Values estimated by a neural network for possibly hypothetical materials (not calculations):

Compound  Theory  Remark  Result
film of SrHfO3(010) on rhombohedral GeTe(11-20), fit 2  ML-r²SCAN+rVV10 with HSE06 band edges  -  hole barrier from SrHfO3 into GeTe -3.16 eV
film of InSb(110) on GeGa(110) (P213)  ML-r²SCAN+rVV10 with HSE06 band edges  -  hole barrier from InSb into GeGa -0.08 eV
film of YCuS2(001) on InP(111)A, fit 2  ML-r²SCAN+rVV10 with HSE06 band edges  -  hole barrier from YCuS2 into InP -0.96 eV
Pm-3m PbTiO3(110) on Fm-3m PbS(100)  ML-r²SCAN+rVV10 with HSE06 band edges  -  hole barrier from PbTiO3 into PbS -1.95 eV
film of KCl(100) on ZnFe2O4(100)  ML-r²SCAN+rVV10 with HSE06 band edges  -  hole barrier from KCl into ZnFe2O4 -1.01 eV
Fm-3m RbI(110) on Fm-3m CdO(100)  ML-r²SCAN+rVV10 with HSE06 band edges  -  hole barrier from RbI into CdO -0.69 eV
film of CsCuO(100) on LiMgAs(001) (P4/nmm)  ML-r²SCAN+rVV10 with HSE06 band edges  -  hole barrier from CsCuO into LiMgAs -0.95 eV
F-43m AlAs(111)A on Pnma CsPbBr3(010), fit 2  ML-r²SCAN+rVV10 with HSE06 band edges  -  hole barrier from AlAs into CsPbBr3 0.02 eV
film of TeO3(0001) on KTbS2(10-11)  ML-r²SCAN+rVV10 with HSE06 band edges  4f levels left out  hole barrier from TeO3 into KTbS2 -2.17 eV
film of K2PdCl6(111) on AgAlTe2(101)  ML-r²SCAN+rVV10 with HSE06 band edges  -  hole barrier from K2PdCl6 into AgAlTe2 -1.66 eV
film of hexagonal CdSe(11-20) on Ca4As2O(001)  ML-r²SCAN+rVV10 with HSE06 band edges  -  hole barrier from CdSe into Ca4As2O -0.75 eV
film of GeS(100) on La2Pd2O5(100)  ML-r²SCAN+rVV10 with HSE06 band edges  -  hole barrier from GeS into La2Pd2O5 1.54 eV
film of Ba2ZrS4(001) on LaOF(100)  ML-r²SCAN+rVV10 with HSE06 band edges  -  hole barrier from Ba2ZrS4 into LaOF 1.62 eV
film of HfSiO4(101) on CuGaSe2(110)  ML-r²SCAN+rVV10 with HSE06 band edges  -  hole barrier from HfSiO4 into CuGaSe2 -2.86 eV
film of SiO2(001) (P41212) on RbO(011)  ML-r²SCAN+rVV10 with HSE06 band edges  -  hole barrier from SiO2 into RbO -4.47 eV
P42/mnm TiO2(100) on P3121 GeO2(10-10), fit 4  ML-r²SCAN+rVV10 with HSE06 band edges  -  hole barrier from TiO2 into GeO2 1.40 eV
film of HfS3(001) on InGaAs2(100) [zincblende (110)], fit 2  ML-r²SCAN+rVV10 with HSE06 band edges  -  hole barrier from HfS3 into InGaAs2 -1.59 eV
film of CuCl(100) on tetragonal GeO2(110)  ML-r²SCAN+rVV10 with HSE06 band edges  -  hole barrier from CuCl into GeO2 2.98 eV
film of cubic GaN(110) on RbHoO2(10-14)  ML-r²SCAN+rVV10 with HSE06 band edges  4f levels left out  hole barrier from GaN into RbHoO2 1.04 eV
film of cubic ZnS(100) on Ge(100)  ML-r²SCAN+rVV10 with HSE06 band edges  -  hole barrier from ZnS into Ge -1.99 eV
film of Y2GeO5(10-1) on CuGaS2(110)  ML-r²SCAN+rVV10 with HSE06 band edges  -  hole barrier from Y2GeO5 into CuGaS2 -2.85 eV
P2/c MgWO4(010) on Fm-3m SrSe(100)  ML-r²SCAN+rVV10 with HSE06 band edges  -  hole barrier from MgWO4 into SrSe -2.93 eV
film of AgCl(110) on Tl2PtCl6(110), fit 2  ML-r²SCAN+rVV10 with HSE06 band edges  -  hole barrier from AgCl into Tl2PtCl6 1.28 eV
P-421m BaSe3(100) on P-3m1 HfSe2(0001)  ML-r²SCAN+rVV10 with HSE06 band edges  -  hole barrier from BaSe3 into HfSe2 -0.16 eV